Machine-learning estimates, not calculations

Calculations on the S_C-Te_C complex in 4H-SiC (P63mc) with ML-HSE06 (remark: shallow levels aren't counted) yield a +1/0 ionization level above the VBM of 2.7 eV.

With ML-estimated HSE06, we obtain for Se on O's site next to Ti on Hf's site in monoclinic HfO2 (remark: shallow levels aren't counted) a -1/-2 charge-state transition energy above the VBM of 5.22 eV.

Calculations on Al on Si's site next to Ga on Si's site in silicon with estimated HSE06 (remark: shallow levels aren't counted) yield a ε(-1/-2) above the valence band maximum of 0.85 eV.

Calculations on Hf on Zr's site next to Te on O's site in monoclinic ZrO2 with ML-predicted HSE06 (remark: shallow levels aren't counted) yield a location of ε(+2/0) above the valence band edge of 1.91 eV.

Calculations on a complex of S in place of one O atom and a Na interstitial in β-Ga2O3 with ML-estimated HSE06 (remark: shallow levels aren't counted) yield an energy of the +3/+1 transition above the valence band top of 1.29 eV.

Calculations on a vacant N site beside Ca on the B site in cubic BN with ML-predicted HSE06 (remark: shallow levels aren't counted) yield a E(+1/0) − E_VBM of 1.67 eV.

Calculations on the C_O-P_In complex in bixbyite In2O3 with ML-estimated HSE06 (remark: shallow levels aren't counted) yield a +5/+4 charge-state transition energy above the VBM of 1.41 eV.

Calculations on a complex of vanadium at an interstitial site and a Mg vacancy defect in MgO with surrogate hybrid DFT (HSE06) (remark: shallow levels aren't counted) yield an ε(0/-) − E_v of 5.03 eV.

Calculations on Be on the Ga sublattice as a nearest neighbour of Cd occupying one Ga site in CuAu-I ordered InGaAs2 (P-4m2) (an ordered alloy) with ML-predicted HSE06 (remark: shallow levels aren't counted) yield a thermodynamic charge transition level (0/-1) from the valence band of 0.09 eV.

With surrogate HSE06, we obtain for a nearest-neighbor pair of a H interstitial and Mo on the C site in diamond (remark: shallow levels aren't counted) a +1/0 level, VBM-referenced of 3.85 eV.

Calculations on Si on Se's site next to interstitial O in zinc-blende ZnSe (F-43m) with surrogate HSE06 (remark: shallow levels aren't counted) yield a thermodynamic +2/0 level above the valence band of 0.34 eV.

Calculations on a complex of titanium substituting for zirconium and an extra, interstitial hydrogen atom in Hf0.5Zr0.5O2 in hafnia's polar orthorhombic form, with Hf and Zr in alternate (001) planes with ML-predicted HSE06 (remark: shallow levels aren't counted) yield a +2/+1 level relative to the VBM of 0.48 eV.

Calculations on the nearest-neighbour pair of Mn occupying one Ga site and one Mn atom in place of a host Ga atom in wurtzite GaN with surrogate HSE06 (remark: shallow levels aren't counted) yield a (+1/0) level measured from the valence band maximum of 0.85 eV.

With ML-predicted HSE06, we obtain for the nearest-neighbour pair of the F_O substitutional defect and O at an interstitial site in alpha-Al2O3 (R-3c) (remark: shallow levels aren't counted) a (-1/-3) level measured from the valence band maximum of 8.06 eV.

With ML-estimated HSE06, we obtain for the Mo-on-Zn substitution with a single Zn interstitial as its nearest neighbour in wurtzite ZnO (remark: shallow levels aren't counted) an energy of the +5/+4 transition above the valence band top of 0.2 eV.

Calculations on one B atom in place of a host Be atom adjacent to an interstitial Na atom in bromellite (BeO) with surrogate HSE06 (remark: shallow levels aren't counted) yield a ε(+2/0) − E_V of 6.13 eV.

With ML-predicted HSE06, we obtain for a single Cd atom replacing W paired with an interstitial Mn atom at nearest-neighbour distance in 2H-WS2 (P63/mmc) (remark: shallow levels aren't counted) an energy of the -1/-2 transition above the valence band top of 1.44 eV.

With ML-estimated HSE06, we obtain for Sn on Si's site next to Ta on Si's site in β-Si3N4 (P63/m) (remark: shallow levels aren't counted) a ε(+1/-1) − E_V of 3.5 eV.

Calculations on substitutional W on the Si site as a nearest neighbour of the Nb-on-Si substitution in Si2N2O (Cmc21) with ML-estimated HSE06 (remark: shallow levels aren't counted) yield a -1/-2 ionization level above the VBM of 5.88 eV.

Calculations on the 1NN complex of a single Nb atom replacing Ga with the Ga monovacancy in cubic GaP with estimated HSE06 (remark: shallow levels aren't counted) yield an energy of the 0/-1 transition above the valence band top of 0.55 eV.

With ML-predicted HSE06, we obtain for Al on the Ga site paired with Se substituting for O in crystalline InGaZnO4, with Ga and Zn ordered in rows (remark: shallow levels aren't counted) a transition level above valence band (+4/+2) of 0.26 eV.

Calculations on a complex of Sr replacing an In atom and a Mn_i interstitial in zinc-blende InP with ML-predicted HSE06 (remark: shallow levels aren't counted) yield a transition level above valence band (+1/0) of 0.85 eV.

Calculations on Ba substituting for Mo next to a Ga atom occupying a Mo site in bulk 2H-MoS2 with surrogate HSE06 (remark: shallow levels aren't counted) yield a -2/-3 level relative to the VBM of 0.94 eV.

With ML-HSE06, we obtain for a Li_B substitution paired with a H_i interstitial in zinc-blende BAs (remark: shallow levels aren't counted) a transition level above valence band (0/-1) of 0.59 eV.

Calculations on the Hf_Sn substitutional defect with the Mg-on-Sn substitution as its nearest neighbour in rutile SnO2 with estimated HSE06 (remark: shallow levels aren't counted) yield a position of the +1/0 level above the VBM of 0.44 eV.

Calculations on a single Ga atom replacing O immediately neighbouring the N_i defect in α-quartz SiO2 with surrogate HSE06 (remark: shallow levels aren't counted) yield a position of the 0/-1 level above the VBM of 5.85 eV.

With ML-predicted HSE06, we obtain for a nearest-neighbor pair of an extra, interstitial cobalt atom and a carbon interstitial in cubic Y2O3 (remark: shallow levels aren't counted) a transition level for +1/0 relative to the VBM of 3.34 eV.

With surrogate HSE06, we obtain for the first-neighbour pair formed by Zn substituting for Ti and Be on the Ti sublattice in tetragonal SrTiO3 (remark: shallow levels aren't counted) a transition level above valence band (-2/-4) of 1.12 eV.

Calculations on a nearest-neighbor pair of interstitial manganese and silicon at a cerium site in ceria (CeO2) (Fm-3m) with ML-estimated HSE06 (remark: shallow levels aren't counted) yield a (+3/+2) level measured from the valence band maximum of 2.07 eV.

Calculations on a nearest-neighbor pair of Ga substituting for Zr and substitutional C on the Zr sublattice in zircon, ZrSiO4 with ML-predicted HSE06 (remark: shallow levels aren't counted) yield a (+2/+1) level measured from the valence band maximum of 0.36 eV.